Machine-learning estimates for known or invented materials

compound, symmetry, case, theory, formation energy of a close antisite pair [eV]
ThHg2Sn, I4/mmm, "one thorium and one mercury atom with their lattice sites swapped, charge: 0", ML-r2SCAN, 1.89
nickel orthosilicate (Ni2SiO4), Pnma, "one nickel and one silicon atom with their lattice sites swapped, charge: 0", ML-r2SCAN+U, 3.24
LaAg2SnSi, I4mm, "one silver and one tin atom with their lattice sites swapped, charge: 0", ML-r2SCAN, 0.71
Pr6Nd4Se2S3O10, Pnnm, "O and S on each other's sites, charge: 0", ML-r2SCAN, 2.65